## Mg2BaO3 [Immm]
ML-r2SCAN0 results
electronic part of the relative permittivity (εel): 3.24

## InB₅O₉ [P2₁/c, monoclinic]
ML-HSE06 results
electronic part of the relative permittivity (εel): 2.65

## sodium orthotantalate [P2/c, monoclinic]
ML-HSE06, on the structure from r2SCAN results
HSE06 electronic dielectric constant: 3.01

## Cs₄InSnBiO₇ [P1, triclinic]
ML-r2SCAN results
electronic part of the relative permittivity (εel): 3.30

## SrCa4S5 [C2/m]
ML-r2SCAN results
r2SCAN high-frequency relative permittivity: 4.52

## K2As2Pb2S2O15 [P-43m]
ML-r2SCAN and HSE06 results
electronic part of the relative permittivity (εel): 2.89

## stannite-type copper zinc tin sulfide
ML-r2SCAN results
r2SCAN high-frequency relative permittivity: 9.4

## Cs₅Na(S₂O₆)₂Cl₂ [P4/mnc, tetragonal]
ML-HSE06 results
electronic part of the relative permittivity (εel): 2.36

## bismuth orthoniobate [Pbcn, orthorhombic]
ML-r2SCAN results
r2SCAN high-frequency relative permittivity: 5.81

## LiHoAs₂O₇ [P2₁, monoclinic]
ML-HSE06 results
electronic part of the relative permittivity (εel): 2.86

## SrAs2O4 [C2/m]
ML-r2SCAN results
r2SCAN high-frequency relative permittivity: 3.41

## CaMgP4O12 [P-1]
ML-HSE06 results
electronic part of the relative permittivity (εel): 2.46